1. Ba3In3N4(0001) surface (R3m): ML-r²SCAN surface energy 0.5 J m⁻²
2. NbO6TaZr (P42nm): ML-HSE06 ε_∞ 6.2
3. CoNb gate on amorphous ZrO2: ML-r²SCAN (remark: a learned potential made the glass; this method failed a lab check) WF_eff 4.0 eV
4. Nb3Au on GaAs(110): ML-r²SCAN interfacial energy 0.7 J m⁻²
5. Ag2MnSiO2F6 (P-1): ML-r²SCAN estimated energy gap 1.1 eV
6. TiAl(101)/Pt2Si(100): ML-r2SCAN+rVV10 (remark: this method failed a lab check) work of separation 3.8 J m⁻²
7. CsHfKO3 (Cmcm): ML-r²SCAN rigidity modulus 24 GPa
8. Cu3Sc2Se11Y12(100) surface (Pca21): ML-r2SCAN+rVV10 E_vac − E_F 3.1 eV